Rough figures, taken from calculations and perturbed at random

Q: What does approximate HSE06 give for N on O's site next to interstitial H in rhombohedral LaAlO3 in R-3c?
A: The ε(0/-2) referenced to the valence band edge is 5.19 eV.

Task: estimate the approximate HSE06 result for the Al_Si-Li_i complex in alpha-quartz SiO2 in P3221 (remark: some electrons of Al_Si–Li_i(-2) may be the host's own).
Answer: ε(0/-2) above the valence band maximum 7.41 eV